Machine-learning estimates, not calculations

Interstitially diffusing Mn in the +1 charge state in zinc-blende GaSb was studied in ML-r2SCAN, where its migration barrier equals 0.38 eV.

Diffusing W interstitials with charge 0 in InP [F-43m] (zinc-blende) was studied in ML-predicted r2SCAN, where its long-range migration barrier equals 1.08 eV.

Within surrogate HSE06, Cl in interstitial configuration with charge +1 in bixbyite Y2O3 is found to have a migration barrier of 1.82 eV.

Cd_Ti + V_Ti complex in TiSi2 (C54) was studied in ML-r2SCAN, where its diffusion barrier equals 4.01 eV.

Within surrogate r2SCAN, the 0 state of the interstitial Nb atom in zinc-blende BAs is found to have a diffusion barrier of 2.71 eV.

Within ML-r2SCAN, Mn on the Si site paired with a Si vacancy [+1] in 4H-SiC is found to have a migration enthalpy of 5.8 eV.

Interstitial Ge atoms in the +4 charge state in LaAlO3 [R-3c] (rhombohedral) was studied in surrogate r2SCAN, where its migration enthalpy equals 1.84 eV.

The Sc interstitial carrying total charge +3 in silicon was studied in surrogate r2SCAN, where its migration barrier equals 1.41 eV.

Ta migration by the vacancy mechanism in BeO [P63mc] (wurtzite, on Be's site, paired with a vacancy of Be, charge -1) was studied in estimated r2SCAN, where its activation energy for migration equals 2.46 eV.

Carbon migration by the interstitial mechanism in Ga2O3 [C2/m] (β-phase, charge -2) was studied in estimated r2SCAN, where its energy barrier for diffusion (excluding formation) equals 1.58 eV.

Within ML-HSE06, Pd on interstitial sites carrying total charge +2 in Si2N2O [Cmc21] (orthorhombic) is found to have an activation energy for migration of 0.56 eV.

Within ML-predicted HSE06, diffusing Te interstitials, q = +2 in GaAs (zinc-blende) is found to have a migration barrier of 1.31 eV.

Interstitial vanadium diffusion in zinc-blende AlAs (q = +3) was studied in ML-estimated HSE, where its migration barrier equals 1.54 eV.

Within ML-r2SCAN, mobile interstitial Cr in the +2 charge state in Y3Al5O12 [Ia-3d] (garnet) is found to have an activation energy for migration of 0.88 eV.

Within surrogate HSE06, copper migration by the interstitial mechanism in MgO [Fm-3m] (rock-salt, charge -1) is found to have a migration barrier of 0.8 eV.

Within ML-estimated r2SCAN, Si_i^+4 in fluorite CaF2 is found to have a migration enthalpy of 2.81 eV.